Estimates, from a fitted model

For each compound: ML-estimated highest phonon frequency [cm⁻¹]; ML-estimated formation enthalpy [eV/atom]; ML-estimated Debye temperature [K]
Bi2PtNa2: 200 -0.39 150
Pr2Se1.5S1.5: 270 -2.32 270
KClF6: 680 -1.24 230
Ag12SbAs3S16: 400 -0.15 190
Er3.48Lu0.52Ti3O12: 780 -3.67 490
NbPrS4: 420 -1.60 290
PdS2Cl6: 520 -0.43 150
Ni1.01Te0.4Se0.6: 240 -0.32 260
IrCdBa3O6: 620 -2.21 280
CsLiWO4 (F-43m): 960 -2.37 200
Sr5Si4: 330 -0.49 290
Cu8Ge: 240 -0.03 330
RbLuCoO3 (Cmcm): 640 -2.43 280
Y0.9Er0.1P6: 520 -0.54 410
OsCaSr2O6: 770 -2.52 400
Sn2ZnBa2O7: 720 -2.41 380
Cs2.85Rb0.15LaCl6 (Fm-3m, No. 225): 250 -2.44 140
NaSmNiTeO6: 750 -2.11 450
LuBGeAl2O8: 1200 -3.09 560
Co4C3: 790 0.14 540
Pb0.4Sn0.36Mn0.04F0.2Te: 200 -0.56 150
CoBa2Se6Te: 270 -1.06 190
CrBa2CaO6: 810 -2.78 400
FeBi3Te3Cl6: 270 -0.73 160